formula & symmetry & system & method & remark & result \\
\hline
Pd(001)/Sr-ended SrHfO3(010) & - & - & ML-r²SCAN+rVV10 with HSE06 band edges & - & electron Schottky barrier 3.06 eV \\
amorphous Sb32As6Se62 & - & - & ML-r2SCAN & a learned potential made the glass & zero-frequency dielectric constant 24.9 \\
Ge6H15N3O9 & No. 4 & - & ML-r²SCAN+rVV10 & - & effective mass of a hole (m*h) 2.36 m₀ \\
PtAu5 & Cmmm & - & ML-r2SCAN & - & G-modulus 25.2 GPa \\
La2TeSO & I4/mmm & La migration by the vacancy mechanism, charge: 3, path: the easiest & ML-r²SCAN on a learned potential's paths & - & activation barrier for hopping 1.81 eV \\
In0.625Ga0.375Sb/In0.3125Ga0.6875Sb heterojunction, strained to InAs0.3125Sb0.6875 (110) & - & - & ML-HSE06 with spin–orbit coupling & this method failed a lab check & conduction band offset Ec(In0.3125Ga0.6875Sb) − Ec(In0.625Ga0.375Sb) -0.08 eV \\
Bi8Ir3 (10-11) surface & No. 148 & - & an ML model of the study of adsorption in HSE06+D4 (starting from r²SCAN+rVV10's structures) & - & ΔE_ads of O (HSE06-D4) 0.96 eV \\
Si4SnW (120) surface & No. 83 & - & ML-RPBE & - & OH adsorption energy (RPBE) -0.72 eV \\
Mo(110)/1L Bi2Se3 contact & - & - & ML-r²SCAN+rVV10 & - & unrelaxed work of adhesion 4.78 J/m2 \\
amorphous Si83Ba17 oxynitride with 73% N & - & - & ML-r²SCAN+rVV10 & a learned potential made the glass & energy of formation ΔEf -1.62 eV atom⁻¹ \\
RhMo/HfO2 interface, with 4.5 interfacial O atoms per nm² & - & - & ML-r2SCAN & a learned potential made the glass & unrelaxed W_sep 2.83 J/m2 \\
double perovskite YSr2SbO6 & - & substitutional Mn on the Sb site (Mn_Sb) & ML-r²SCAN with HSE06 band edges & further charges may be stable & donor level (+1/0) above Ev 0.93 eV \\
amorphous SiO2/HfO2 stack with an oxide layer whose cations are 75% silver and 25% zirconium & - & - & ML-r2SCAN & a learned potential made the glass; this method failed a lab check; the HfO2 is largely crystalline & gate threshold voltage shift -0.843 V \\
rhenium & No. 194 & dilute Ti impurity & ML-r2SCAN & - & solution energy referenced to the solute's elemental chemical potential -0.52 eV \\
In0.125Al0.875As0.5P0.5/In0.75Al0.25P on GaAs(001) & - & - & ML-HSE06 with spin–orbit coupling & this method failed a lab check & valence band offset Ev(In0.125Al0.875As0.5P0.5) − Ev(In0.75Al0.25P) -0.14 eV \\
amorphous S40Sb20Ga24Te16 & - & - & ML-HSE06 & a learned potential made the glass & predicted energy gap excluding band tails 1.88 eV \\